Estimates, from a fitted model

Columns: ML-estimated electronic permittivity; ML-estimated band gap [eV]
PSb (No. 160), 28 1.1
Ge0.21TePb0.79, 31 0.30
Ba1.83Co0.1Nb1.9O6.39 (No. 227), 4.5 2.7
Si0.92Ge0.08O2, 2.4 7.9
Cs6Bi2Br3Cl9, 3.1 3.2
Sr0.94Ca0.06O, 3.5 5.7
Br4Zr, 3.8 3.7
Sr2BSb2Br, 6.7 1.4
NdHoS3, 6.9 2.3
Cd0.8Zn0.2Cr2S4, 7.2 1.6
MnZr6O13, 4.6 4.1
Cr2Ru2PbNCl13, 4.4 1.5
MnBi0.2Sb1.8Te4, 30 0.18
RbGa(MoO4)2, 3.2 4.0
CrP2O6, 2.8 3.7
AgLaSe1.2S0.8, 7.6 1.9
LiFeS2, 6.7 1.2
Ta2Al3N3O17, 2.9 4.3
Rb2NaIn2I9, 3.7 2.6
KInI4, 3.7 2.9
Al0.64In0.1287Sc0.0013Ga0.23N, 4.6 4.2
BaCeTeS5, 6.2 2.0
NaHg4As3, 15 0.50
ScIn2.85Ce0.15S6, 7.4 1.4
NaI0.7Br0.3, 3.0 5.7
Pb1.83Mg0.23Nb1.77O6.39, 5.7 3.5
RbAlSe2, 3.9 3.5
Ce3NiNdS7, 7.8 1.0
Al0.41In0.0285Ti0.0015Ga0.56N, 4.7 4.1
TlI3O12, 4.0 2.8
Mg0.91Zn0.09P2, 7.0 2.0
Cs3Ga3Ge2S10, 4.1 3.4